CoAl(110)/CaSe(100); ML-r2SCAN+rVV10 (remark: this method failed a lab check); ideal work of separation 0.92 J m-2